Machine-learned estimates follow: all values approximate what the named method would give, and none is a calculation or measurement. Some random noise has been added.

System: the antimony-on-Si substitution sitting between the triiron silicide film and the silicon(111) surface (remark: an idealized interface); functional: estimated r²SCAN; interfacial dopant segregation energy: about -0.7 eV.
Estimated r²SCAN puts the segregation energy per dopant atom for substitutional beryllium on the Si site at the junction of Nb2Se3 and silicon(110) (remark: an idealized interface) at about -1.7 eV.
We report the estimated r²SCAN best-site segregation energy (interface minus semiconductor interior) for an interstitial iron atom at an interface site in the molybdenum (bcc)/silicon(111) stack (remark: an idealized interface) as -2.1 eV.
For the best-site segregation energy for a substitutional zinc atom at the interface of FeCo2Si on silicon(110) (remark: an idealized interface), the estimated r²SCAN value is -1.9 eV.
In this work, the minimum segregation energy (interface minus semiconductor interior, at the most favourable site) for substitutional boron on the Si site at an interface site in the zinc (hcp)/silicon(110) stack (remark: an idealized interface) at the estimated r²SCAN level is -0.4 eV.
Modelling the Al_Ge substitutional defect at the buried interface of silica-covered germanium(001) (remark: an idealized interface; a learned potential made the glass) with estimated r²SCAN, one finds that the minimum segregation energy (interface minus semiconductor interior, at the most favourable site) is about -2.2 eV.
This section concerns nitrogen substituting for Ge in the interfacial region of hafnium disilicide/germanium(001) (remark: an idealized interface), whose dopant segregation energy (positive if the dopant prefers the semiconductor interior to every interface site) in estimated r²SCAN is -3.5 eV.
The estimated r²SCAN prediction for the best-site segregation energy of interstitial carbon at the interface that SiGe(110) forms with thallium (remark: an idealized interface) is -1.4 eV.
Turning to the Zr0.9Al0.1O1.95/silicon(001) heterointerface hosting the titanium interstitial (remark: an idealized interface; a learned potential made the glass), the estimated r²SCAN minimum segregation energy (interface minus semiconductor interior, at the most favourable site) amounts to 0.1 eV.
[estimated r²SCAN] The solute segregation energy (energy with the dopant at its preferred interface site less that with it in the semiconductor) for substitutional gallium on the Si site at the boundary between silicon(111) and a film of ScNi2Ga (relaxed from COD 1523490) (remark: an idealized interface) is -1.2 eV.
Evaluating the best-site segregation energy (interface minus semiconductor interior) for magnesium on the Si sublattice at the interface that silicon(001) forms with LaCu2 (relaxed from COD 1524225) (remark: an idealized interface) with estimated r²SCAN gives -3.49 eV.
Turning to interstitial chromium placed at the gadolinium monosilicide-on-germanium(001) interface (remark: an idealized interface), the estimated r²SCAN best-site segregation energy (interface minus semiconductor interior) amounts to -3.3 eV.
Estimated dopant segregation energy for manganese at an interstitial site sitting between the palladium silicide (Fe2P type) film and the SiGe(110) surface (remark: an idealized interface) (estimated r²SCAN): -2.2 eV.
